# Predictions of a model fitted to DFT for materials that may not exist (not simulated directly)

Crystal & Space group & Case & Method & Hydrogen adsorption energy calculated with the RPBE functional [eV] \\
\hline
Ti2NbN2 & C2/c & (10-1) surface & ML-RPBE & -0.56 \\